# Estimates from a network trained on simulations for materials that may not exist (not first-principles results)

[ML-r2SCAN+rVV10 with HSE06 band edges] RbGe3As3 in Pnma, oxygen incorporated on the arsenic sublattice, under the most favorable growth conditions for the defect (remark: further charges may be stable): formation energy ΔEf with the Fermi level at the center of the bandgap = 1.8 eV
[ML-r2SCAN+rVV10] Mg5PoO4(101) slab in I-4m2: specific surface energy = 0.9 J/m2
[ML-r²SCAN] BeSb2 in P4_32_12: mh* = 0.4 mₑ
[ML-r2SCAN with HSE06's shift] amorphous Ge40Sb10Se18Te32 (remark: a learned potential made the glass; this method failed a lab check): predicted E_Tauc = 0.5 eV
[ML-r²SCAN] Au2Pd in Immm: bulk elastic modulus = 167 GPa
[ML-r²SCAN] Mg14Nb7Si3Ge14W4 in C2/m: formation energy = -0.3 eV atom⁻¹
[ML-r²SCAN] Zr3AlCoSiNi2 in I-4: plasma frequency = 1.8 eV
[ML-HSE06] HfZrO4 in P-1: electronic contribution to the dielectric constant = 4.4
[ML-r2SCAN+rVV10] Li4BeGa2N4O12 in Fmm2, (100) surface: ionization potential = 6.0 eV
[ML-r²SCAN] interface between crystalline Nb3TaN4 and a-Al2O3 (remark: a learned potential made the glass; this method failed a lab check): effective work function of the metal on the dielectric = 4.9 eV
[ML-r²SCAN] Sc3IrO2 in Immm, (105) surface: specific surface energy = 1.4 J/m2
[ML-r²SCAN] In5Au2K3 in Ibam: formation energy = -0.3 eV atom⁻¹
[ML-HSE06] Al4La2CaNa2S11 in P2_1/m: electronic contribution to the dielectric constant = 4.6
[ML-HSE06] C28H26N4GeS4 in P-1: predicted energy gap = 3.0 eV
[an ML model of a dielectric-dependent hybrid with spin–orbit coupling] BaSn0.5Ge0.5O3/PbHf0.25Sn0.75O3 on AgTaO3(001) (remark: this method failed a lab check): VBO (first layer relative to the second layer) = -0.8 eV
[ML-r²SCAN] Ag5NiGa2Ca6 in Pmn2_1: shear modulus = 18 GPa
[ML-r2SCAN with HSE06 band edges] c-BN (001) covered by LaOs2 (remark: this method failed a lab check): Schottky barrier to the conduction band = 3.8 eV
[ML-HSE06] Sr5(AsO4)3F in P63/m: predicted energy gap = 6.1 eV
[ML-r²SCAN] Pt2Si3 in P-4m2: predicted energy gap = 0.0 eV
[ML-r2SCAN+rVV10 with HSE06 band edges] MgAg (110) contact to PrSF (001) (remark: this method failed a lab check; 4f levels left out): Schottky barrier to the conduction band = -0.3 eV
[ML-HSE06] MoZn3N4(010) slab in Pmn2_1, from the bulk band edges: ionization potential = 6.1 eV
[ML-r²SCAN] Bi5C2Se3O15 in P2_1/c: predicted energy gap = 2.0 eV
[ML-r2SCAN+rVV10] Cu2MgSiSe4 (110) on a DyH2 (111) substrate (remark: this method failed a lab check): interface separation energy = 1.0 J/m2
[an ML model of the study of a defect (r2SCAN+rVV10, against HSE06's band edges)] ZnMgSb4 in F222, palladium incorporated on the antimony sublattice (remark: further charges may be stable): defect formation energy at mid-gap under the most favorable growth conditions = 2.1 eV
[ML-r²SCAN] Ir2RuW3(104) slab in P4/mmm: workfunction = 5.0 eV
[ML-HSE06 with spin–orbit coupling] In0.8125Ga0.1875As0.8125Sb0.1875–In0.75Al0.25As0.125P0.875 heterointerface on InP(001) (remark: this method failed a lab check): VBO (first layer relative to the second layer) = 0.8 eV
[ML-HSE06 with spin–orbit coupling] In0.25Al0.75As–Zn0.9375Cd0.0625S0.8125Te0.1875 heterointerface on GaAs(001) (remark: this method failed a lab check): VBO (first layer relative to the second layer) = 0.6 eV
[ML-r2SCAN+rVV10] BiCu2Pd in P1: plasma frequency = 4.1 eV
[ML-r²SCAN] cobalt(II) tellurite (CoTeO3) in Pbca, (201) face: specific surface energy = 0.5 J/m2
[ML-HSE06 with spin–orbit coupling] In0.0625Al0.9375As0.9375Sb0.0625–In0.5625Al0.4375P heterointerface on InP(001) (remark: this method failed a lab check): VBO (first layer relative to the second layer) = 0.3 eV
[ML-r2SCAN with HSE06 band edges] c-BN (001) covered by VRh (remark: this method failed a lab check): Schottky barrier to the conduction band = 3.4 eV
[ML-HSE06] RuNiSrO6 in P-1: predicted energy gap = 1.3 eV